Surrogate-model predictions

ML-predicted r2SCAN meta-GGA predicts that P migration by the interstitial mechanism in GaN (P63mc) (wurtzite, charge +1) has a migration barrier of 1.26 eV.
estimated HSE06 hybrid DFT predicts that the beryllium-nitrogen pair (Be_{Si}–N_{Si}) in beta-carborundum has an association energy for neutral pair from neutral constituents (energy released on pairing) of 2.46 eV.
ML-predicted HSE06 hybrid DFT predicts that the carbon-vacancy pair (C_{O}–Va_{Al}) in theta-aluminum(III) oxide has an association energy for neutral pair from neutral constituents (energy released on pairing) of 6.97 eV.
ML-predicted r2SCAN meta-GGA predicts that Zr migration by the vacancy mechanism in Si (Fd-3m) (diamond-cubic, on Si's site, paired with a vacancy of Si, charge +2) has a migration barrier of 2.04 eV.
estimated r2SCAN meta-GGA gives migration of the cadmium interstitial in rock salt magnesium monoxide (charge state 0) a migration barrier of 0.77 eV.
ML-HSE06 hybrid DFT gives C on La's site next to interstitial N in hexagonal La2O3 (P-3m1) an association energy for Fermi level at the conduction band minimum (energy released on pairing) of 0.22 eV.
ML-predicted HSE06 hybrid DFT predicts that the boron-titanium pair (B_{Si}–Ti_{Si}) in sinoite (disilicon dinitride oxide) has an association energy for B_{Si} (q = -1) + Ti_{Si} (q = 0) -> (B_{Si}-Ti_{Si}) (q = -1) (energy released on pairing) of 0.32 eV.
ML-HSE06 hybrid DFT predicts that the rhenium-iron pair (Re_{Sc}–Feᵢ) in bixbyite scandium sesquioxide has an association energy for Fermi level in the middle of the gap (energy released on pairing) of 0.04 eV.